AlGa14Si3Pd8 [C2/m]; ML-r2SCAN; total magnetic moment per atom 0.000 Bohr magnetons per atom
Sr2Al2ZnGe16Sb4 [C2]; ML-r2SCAN+rVV10; predicted direct band gap with SOC 0.49 eV
Rb2TcI4F2 [C2/m]; ML-r2SCAN+rVV10 shifted to the HSE06 gap; V_d 6.6
Ca8Fe15SbPt2W3 [P21/m]; ML-r2SCAN; imaginary permittivity ε″ at 633 nm 18.3